Estimated by a model fitted to DFT

[ML-DFT (r2SCAN)] O2Zr (P2_1/c), interstitial iron (Fe_i) diffusion, monoclinic, q=+1: migration barrier = 2.72 eV
[estimated hybrid DFT (HSE06)] In2O3 (Ia-3), H migration by the interstitial mechanism, bixbyite, charge +1: migration barrier = 0.89 eV
[ML-predicted DFT (r2SCAN)] Ir (Fm-3m), v_Ir-mediated Ba_Ir diffusion, fcc: migration barrier = 2.86 eV
[ML-predicted DFT (r2SCAN)] Si2N2O (Cmc21), Pt migration by the interstitial mechanism, orthorhombic, charge +2: migration barrier = 0.91 eV
[ML-estimated hybrid DFT (HSE06)] Ga2O3 (C2/m), interstitial manganese (Mn_i) diffusion, β-phase, q=+4: migration barrier = 1.21 eV
[ML-predicted DFT (r2SCAN)] F3Y (Pnma), interstitial hafnium (Hf_i) diffusion, orthorhombic, q=+4: migration barrier = 2.41 eV
[ML-predicted hybrid DFT (HSE06)] ordered Si0.5Ge0.5 (F-43m), interstitial sulfur (S_i) diffusion, ordered zinc-blende, q=+2: migration barrier = 1.46 eV
[ML-DFT (r2SCAN)] NTa (P-6m2), v_N-mediated Cr_N diffusion, WC-type: migration barrier = 4.77 eV
[estimated DFT (r2SCAN)] C (Fd-3m), interstitial silver (Ag_i) diffusion, diamond-cubic, q=0: migration barrier = 1.86 eV
[ML-estimated DFT (r2SCAN)] O3Sc2 (Ia-3), v_Sc-mediated Hf_Sc diffusion, bixbyite, q=-2: migration barrier = 3.15 eV
[estimated DFT (r2SCAN)] NTi (Fm-3m), v_Ti-mediated Ca_Ti diffusion, rock-salt: migration barrier = 3.89 eV
[estimated DFT (r2SCAN)] Al5O12Y3 (Ia-3d), interstitial nickel (Ni_i) diffusion, garnet, q=+1: migration barrier = 0.51 eV